Properties predicted by machine learning (not simulated directly):

[ML-DFT (r2SCAN)] Rh₆CaSiP₃ in P6̄m2: average interband ε₂ between 800 and 2500 nm = 28.5
[ML-DFT (r2SCAN)] Y2InGe4Ir9Ru5 in I-4: average interband ε₂ between 800 and 2500 nm = 44.7
[ML-DFT (r2SCAN)] CaAlPd in P4/nmm: average interband ε₂ between 800 and 2500 nm = 27.6
[ML-DFT (r2SCAN)] HgPd₃ in C2/m: average interband ε₂ between 800 and 2500 nm = 41.5
[ML-DFT (r2SCAN)] SbGe8 in I4/mmm: average interband ε₂ between 800 and 2500 nm = 36.3
[ML-DFT (r2SCAN)] C15 Ir₂Nd: average interband ε₂ between 800 and 2500 nm = 65.9
[ML-DFT (r2SCAN)] W₂Ti₄Ge₃C₃ in C2/c: average interband ε₂ between 800 and 2500 nm = 37.2
[ML-DFT (r2SCAN)] Ti₂Sc₂La in I4/mmm: average interband ε₂ between 800 and 2500 nm = 42.4
[ML-r²SCAN+rVV10] La5GeSe4 in I4/m: average interband ε₂ between 800 and 2500 nm = 2.7
[ML-DFT (r2SCAN)] In5Si2 in P4/mmm: average interband ε₂ between 800 and 2500 nm = 72.8
[ML-DFT (r2SCAN)] Mn₁₂Ho in I4̄m2: average interband ε₂ between 800 and 2500 nm = 34.3
[ML-DFT (r2SCAN)] Ga₂MoNb₅ in P4̄m2: average interband ε₂ between 800 and 2500 nm = 51.9
[ML-DFT (r2SCAN)] InIr₂Si in P2/m: average interband ε₂ between 800 and 2500 nm = 18.5
[ML-DFT (r2SCAN)] NiYGe in Pnma: average interband ε₂ between 800 and 2500 nm = 19.2
[ML-DFT (r2SCAN)] NiPdHf₄ in P4/mcc: average interband ε₂ between 800 and 2500 nm = 58.8
[ML-DFT (r2SCAN)] BaCuZnAl in R3m: average interband ε₂ between 800 and 2500 nm = 24.9